Estimates, from a fitted model

For each compound: ML-estimated fundamental gap [eV]; ML-estimated volume per atom [Å³]
Sr0.98Eu0.02Fe12O19: 2.0, 10.5
CaY2S4: 3.0, 23
AlBaO4Sc: 5.9, 14.7
Sc0.92Pr0.08CuCa0.01O2: 3.9, 13.1
BaLi6MnO15P4: 5.5, 11.3
Ba6Ga2Ge0.1Sn0.9Se11: 2.0, 30
AgYGeSe4: 1.7, 25
Ba2O2Se2Si: 3.6, 23
CaMgOS: 4.8, 16.5
Sm0.8Al0.2S: 0.8, 23
I7Nb3: 0.44, 32
Yb6S7: 1.4, 23
Ga0.4In0.6Te: 0.48, 30
B2MoO12Sr6: 3.3, 14.3
Cu1.66Ca0.34O: 2.0, 13.2
BiO8S2V: 2.3, 13.0